Surrogate-model predictions

1. Fm-3m ThGe(100) on R-3m Bi3Se4(0001): ML-r²SCAN+rVV10 ideal work of separation 1.14 J/m2
2. CrO2(110)/TaB2(10-11) interface: ML-r²SCAN+rVV10 ideal work of separation 1.89 J/m2
3. LiF(100)/CdF2(110) interface: ML-r²SCAN+rVV10 ideal work of separation 0.66 J/m2
4. HfC(100)/CuSbS2(100) interface: ML-r²SCAN+rVV10 (remark: this method failed a lab check: work of separation) ideal work of separation 1.11 J/m2
5. Zr(10-11)/AuI(001) interface: ML-r²SCAN+rVV10 (remark: this method failed a lab check: work of separation) ideal work of separation 1.84 J/m2
6. MnGa(001)/Ni2In3(01-11) interface: ML-r²SCAN+rVV10 ideal work of separation 2.63 J/m2
7. NdCd(111)/BaSiO3(001) interface: ML-r²SCAN+rVV10 (remark: this method failed a lab check: work of separation) ideal work of separation 1.07 J/m2
8. ZnGa2S4(100)/Ca4Bi2O(001) interface: ML-r²SCAN+rVV10 ideal work of separation 0.44 J/m2
9. Ta2Ni(110)/Ta2N(10-10) interface: ML-r²SCAN+rVV10 ideal work of separation 4.81 J/m2
10. Li(110) on top of YB-terminated YB2(11−21): ML-r²SCAN+rVV10 (remark: this method has passed no lab check, and failed one on pairs that react) ideal work of separation 1.76 J/m2
11. FePt(001)/TaB2(0001) interface: ML-r²SCAN+rVV10 ideal work of separation 6.12 J/m2
12. Cu(111) on top of TaSi2(11−21): ML-r²SCAN+rVV10 (remark: this method has passed no lab check, and failed one on pairs that react) ideal work of separation 3.44 J/m2
13. NdTe(100)/Ta3Al2C(100) interface: ML-r²SCAN+rVV10 ideal work of separation 1.96 J/m2
14. Fm-3m VH2(110) on P63mc CdS(10-10): ML-r²SCAN+rVV10 (remark: this method failed a lab check: work of separation) ideal work of separation 1.21 J/m2
15. ZrRh3(100)/TiIr3(100) interface: ML-r²SCAN+rVV10 ideal work of separation 6.74 J/m2
16. TaS2(0001)/B13C2(0001) interface: ML-r²SCAN+rVV10 ideal work of separation 2.31 J/m2